# Learned estimates of DFT results (not calculations)

ML-r2SCAN run on Sr2ScInSnO3 (P4/nmm), (100) surface finished: surface energy = 0.72 J/m²
ML-r2SCAN run on V3W3Al2 (R32) finished: plasma frequency = 2.73 eV
ML-r2SCAN with hybrid band edges run on a-Er₀.₆La₀.₄O₁.₅–GaN interface (remark: a learned potential made the glass; this method failed a lab check; 4f levels left out) finished: electron barrier = 1.55 eV
ML-r2SCAN+rVV10 run on Si(ORb)N (Cmc21), temperature: 300 finished: mean lattice thermal conductivity with one isotope of each element at 300 K by the Boltzmann equation in r2SCAN = 4.9 W/(m K)
an ML model of an optimally tuned hybrid with spin-orbit coupling run on Sr₃Be₂₇PoAs₂S₃₂ (P-1) finished: predicted band gap = 2.37 eV
ML-r2SCAN run on 69.3HfO₂–19Lu₂O₃–9.8Al₂O₃–2Ta₂O₅ glass (mol%) (remark: a learned potential made the glass) finished: static dielectric constant = 16.5
ML-r2SCAN run on Sr₂LuVO₆ (P-1) finished: hole mass = 3.00 m_e
ML-r2SCAN run on Y4Cr2O9 (P21/c) finished: electronic permittivity = 4.61
ML-r2SCAN run on GdScO₃ (10-12) surface (P6₃/mmc), from the bulk band edges finished: ionization potential = 6.04 eV
ML-r2SCAN run on TaIr₄Ge (I4/mmm), Ir_Ge + Ge_Ir antisite pair, charge: 0 finished: energy to exchange two nearby atoms = 1.70 eV
ML-r2SCAN+rVV10 with HSE06 band edges run on P4/nmm TaMoN(001) on R-3m B6P(10-11) (remark: this method failed a lab check) finished: electron barrier = 1.76 eV
ML-HSE06 run on MgZn₃BeSe₅ (P3m1) finished: predicted band gap = 2.72 eV
ML-r2SCAN run on K₃RbV₂O₇ (C2/m) finished: energy of formation = -2.48 eV per atom
ML-r2SCAN run on VAu2Zn (P4/mmm) finished: energy of formation = -0.21 eV per atom
ML-r2SCAN run on LaYMn2Sb2 (P31m), (0001) surface finished: work function = 2.43 eV
ML-r2SCAN run on AgSb(SO₄)₂ (R-3) finished: hole mass = 3.9 m_e